These calculated values have been blurred a little, so none is exact

Q: What does approximate HSE06 give for carbon on the oxygen site next to strontium substituting for hafnium in Hf0.5Zr0.5O2 in hafnia's polar orthorhombic form, with Hf and Zr in alternate (001) planes?
A: The binding energy for all-neutral constituents is 5.05 eV.

Task: estimate the approximate HSE06 result for Au(i)(+1) in C (diamond-cubic).
Answer: energy barrier for diffusion (excluding formation) (in all three dimensions) 4.97 eV